According to ML-r²SCAN+rVV10, a Ti3AlN (100)/TiW (100) [bcc (100)] junction (remark: this method failed a lab check) has a work of separation of 4.61 J/m².

According to ML-r²SCAN+rVV10, a TiSi2 (111) (Fddd)/YOF (01-12) junction, lattice match 2 (remark: this method failed a lab check) has a work of separation of 0.63 J/m².

According to ML-r²SCAN+rVV10, a RbSmS2 (10-11)/rhombohedral InSe (0001) junction (remark: this method failed a lab check) has a work of separation of 0.17 J/m².

According to ML-r²SCAN+rVV10, a PtGe2 (010)/Ca3WO6 (001) junction (remark: this method failed a lab check) has a work of separation of 1.24 J/m².